compound & space group & system & functional & remark & result \\
\hline
Sm$_{2}$Pd$_{4}$Ga$_{3}$ & C2/m & (31$\bar{4}$) slab & ML-r2SCAN & - & surface energy 1.20 J/m2 \\
Al$_{2}$I$_{3}$Br$_{3}$Cl$_{12}$ & Pbcn & - & ML-r2SCAN & - & electron effective mass m* 5.6 m₀ \\
Cu$_{3}$Ga$_{4}$PS$_{6}$ & R3 & - & ML-r2SCAN & - & bulk elastic modulus 84 GPa \\
amorphous Fe61Zn23Ta16 & - & - & ML-r2SCAN & a learned potential made the glass & gravimetric density 9.81 g/cc \\
amorphous Sr53Si30La17 oxide & - & - & ML-r2SCAN & a learned potential made the glass & energy of formation -3.25 eV per atom \\
LiGd$_{3}$Ag$_{2}$ & Cmmm & Ag_Li + Li_Ag antisite pair, charge: 0 & ML-r2SCAN & - & antisite pair formation energy (nearby sites) 0.00 eV \\
TaTi$_{4}$GaFe$_{4}$Ir$_{5}$Pb & Fm$\bar{3}$m & - & ML-r2SCAN & - & bulk elastic modulus 204 GPa \\
Ca$_{4}$La$_{3}$Mg$_{3}$Ge$_{10}$ & P2/c & - & ML-r2SCAN & - & shear modulus μ 39.1 GPa \\
Mn8Pt7B & I4/mmm & - & ML-r2SCAN & - & bulk elastic modulus 165 GPa \\
Zn$_{2}$Al$_{2}$Sb$_{3}$N & C2 & - & ML-r²SCAN+rVV10 & - & estimated E$_{gap}$ 0.00 eV \\
ThPo$_{5}$Ti$_{2}$O$_{16}$ & P$\bar{1}$ & (010) slab & ML-r2SCAN & - & surface energy 0.70 J/m2 \\
LaAg5Te4 & Immm & temperature: 300 & ML-r2SCAN & - & mean κ$_{lat}$ at 300 K with no phonon–isotope scattering (r2SCAN phonon BTE) 0.34 W/m-K \\
La$_{4}$Bi$_{3}$Te & I4/mmm & - & ML-r²SCAN+rVV10 & - & bulk elastic modulus 55 GPa \\
TbHoV2Cr2B4 & I222 & - & ML-r²SCAN, from the Fermi surface & - & directionally averaged Drude plasma energy 2.16 eV \\
CsCaHfF$_{7}$ & Cmcm & Ca_Cs + Cs_Ca antisite pair, charge: 0 & ML-r2SCAN & - & antisite pair formation energy (nearby sites) 1.85 eV \\
RhZrTe$_{2}$ & P2$_{1}$/c & (001) slab & ML-r²SCAN+rVV10 & - & WF 4.73 eV \\
ZrAuIn & F-43m & Sn on In's site, in the growth that favours it most & ML-r²SCAN with HSE06 band edges & further charges may be stable & defect formation energy with E$_{F}$ halfway between the VBM and CBM -0.34 eV \\
amorphous Ti68Nb20Si12 oxide & - & - & ML-r²SCAN+rVV10 & a learned potential made the glass & formation energy E$_{f}$ -3.15 eV per atom \\
PdH on N-terminated diamond(001) & - & - & ML-r2SCAN & - & interfacial energy σ 2.96 J/m2 \\
Mg$_{3}$Zn$_{2}$Cd$_{4}$Hg$_{6}$Se$_{15}$ & I$\bar{4}$m2 & (100) slab, from the bulk band edges & ML-r²SCAN+rVV10 & - & ionisation energy 5.70 eV \\
BaMg2(AsO4)2 & P21/c & As vacancy & ML-r²SCAN with HSE06 band edges & further charges may be stable & acceptor ionization energy (-/0) 3.26 eV \\
La$_{2}$Ge$_{2}$Te$_{5}$ & Pm & - & ML-r²SCAN+rVV10 & - & estimated E$_{gap}$ 0.57 eV \\
KY2LiS4 & P6322 & - & ML-r2SCAN & - & static relative permittivity 13.0 \\
Tb$_{0.9}$W$_{0.1}$O$_{1.55}$ in contact with 4H-SiC & - & - & ML-r²SCAN with hybrid band edges & a learned potential made the glass; this method failed a lab check; 4f levels left out & conduction-edge offset (Tb$_{0.9}$W$_{0.1}$O$_{1.55}$ minus 4H-SiC) -0.12 eV \\